Properties predicted by machine learning for real and hypothetical materials (not calculations).

crystal & space group & theory & ε″ (interband, 3 eV) \\
\hline
Zr$_{6}$Sn$_{12}$GeTe$_{6}$P$_{2}$Se$_{9}$ & C2/m & ML-r2SCAN+rVV10 & 17 \\
DyCu6Zn5 & #65 & ML-r2SCAN & 10 \\
intermetallic Fe$_{4}$Rh$_{4}$Ir$_{5}$ & I4/m & ML-r2SCAN & 20 \\
Y$_{4}$SiAsTe$_{2}$ & P2/m & ML-r2SCAN+rVV10 & 8 \\
La4SbS3 & I4/mmm & ML-r2SCAN & 4.6 \\
intermetallic Sr$_{2}$Ca$_{3}$Sn$_{4}$ & P2$_{1}$/c & ML-r2SCAN & 11 \\
intermetallic Y$_{6}$In$_{2}$Al & P-62m & ML-r2SCAN & 9 \\
intermetallic MgPd$_{2}$Zn$_{4}$ & I4/mmm & ML-r2SCAN & 7.7 \\